Estimated by a model fitted to DFT

formula; symmetry; system; theory; remark; charge-state transition level (7+/5+) under the CBM [eV]
HfO2; Pca21; As on O's site next to a vacancy of O; estimated HSE; shallow levels aren't counted; 4.91